Surrogate-model predictions

Crystal & Functional & Work of separation [J m⁻²] \\
\hline
RuO$_2$(110) [P4$_2$/mnm] on Ir$_3$Ge$_7$(100) [Im$\bar{3}$m] & ML-r2SCAN+rVV10 & 2.2 \\